This document contains no calculations or measurements, only machine-learned estimates of what each named method would give. Some random noise has been added.

We consider the 1NN complex of an adsorbed tantalum atom with the molybdenum adatom in WS₂ monolayer, for which the surrogate HSE06 binding energy (drop in energy from two distant neutral defects to one neutral pair) is 2.9 eV.
The surrogate r²SCAN+rVV10 value of the relaxed separation work (lower of the values for leaving the impurity on the film or on the substrate) for the interface between Cr(110) and LiTaO₃(101̄0) containing hydrogen at a coverage of 0.71 ML (remark: this method failed a lab check: a work of adhesion's change between two substrates) is 0.8 J m-2.
The binding energy (positive if they attract) (between neutral defects) for a substitutional Bi atom adjacent to a substitutional Ca atom (Bi_Si–Ca_Si) in elemental silicon-I, according to surrogate HSE06, is 1.53 eV.
The predicted minimum segregation energy (interface minus semiconductor interior, at the most favourable site) for one hafnium atom in an interstitial position at the interface of Y₃Si₅ on Ge(001) (remark: an idealized interface), using surrogate r2SCAN, is -1.9 eV.
Within surrogate HSE06, the sequential binding energy (energy with which the preformed neutral cluster holds one further neutral interstitial) for ruthenium at an interstitial site held at the P2V cluster in α-germanium comes to 3.8 eV.
Applied to Cu(001)/4H-structured SiC(112̄0) with a sheet density of 3.7e14 oxygen atoms per cm² between film and substrate (remark: not checked against measurements), surrogate r2SCAN gives the work of separation as 2.4 J m-2.
For the best-site segregation energy (interface minus semiconductor interior) for the V₃Si/SiGe(110) heterointerface hosting an interstitial palladium atom (remark: an idealized interface), the surrogate r2SCAN value is -1.3 eV.
In surrogate HSE06, the E$_{b}$ (neutral defects, energy cost of separating the pair) associated with the N$_\text{i}$–Mo$_\text{Ge}$ center in Ge is 2.7 eV.
In surrogate r2SCAN, the best-site segregation energy associated with HfSn (relaxed from COD 2310242) on Si(001) with the Ag_i defect at the interface (remark: an idealized interface) is about -2.23 eV.
Question: For the vacancy-dopant cluster SeSb3V in silicon (remark: all defects neutral), what is the total cluster binding energy in surrogate HSE06? Answer: 7.3 eV.
Entry for the RuAl(110)/bixbyite-structured In₂O₃(110) boundary decorated with chlorine at 2.8 atoms per nm² (remark: not checked against measurements): surrogate r2SCAN relaxed work of separation = 0.7 J m-2.
In the case of interstitial sulfur bound to a dopant-vacancy complex of composition Sb2V in Ge (remark: all defects neutral), the stepwise interstitial binding energy from surrogate HSE06 is 2.2 eV.
The surrogate r²SCAN+rVV10 data give the interfacial work of separation (both surfaces relaxed, impurity retained by the one that binds it more strongly) for Os(0001) on corundum-structured Al₂O₃(0001) with nitrogen at a dose of 6.4e14 cm^-2 between them (remark: this method failed a lab check: a work of adhesion's change between two substrates) as 1.4 J m-2.
The table lists the surrogate HSE06 pair binding energy (neutral defects, positive if bound) for a Sc substitutional complexed with a Cl interstitial defect (Sc_Si–Cl_i) in silicon-I as about 2.3 eV.
The relaxed work of separation (impurity left on the energetically preferred surface) for Rh(111) bonded to IrO₂(101) with chlorine at a coverage of 2/3 ML in between (remark: this method has passed no lab check, and failed one on pairs that react), according to surrogate r²SCAN+rVV10, is about 0.65 J m-2.
The predicted E<sub>b</sub> (neutral defects, positive means attraction) for Se on O's site next to interstitial Cl in bixbyite In2O3 (Ia-3), using surrogate HSE06, is about 1.39 eV.
The surrogate HSE06 number for the interstitial binding energy (relative to the existing neutral cluster and a distant neutral interstitial, positive if bound) of one hydrogen atom in an interstitial position held at a single N2V defect in diamond-cubic germanium is 2.3 eV.
The surrogate HSE06 value of the pair binding energy (neutral defects, energy released on pairing) for an arsenic–oxygen defect pair (As_Ge–O_i) in zincblende SiGe (F-43m, alloy with ordered site occupancy) is 1.0 eV.
